Estimates for ideal, clean interfaces

* orthorhombic SrSn(111)/body-centered cubic Nb(111): ML-estimated r²SCAN+rVV10 work of separation 2 J/m²
* α-Li₃N(10-10)/cubic PbTiO₃(110): ML-estimated r²SCAN+rVV10 work of separation 1.76 J/m²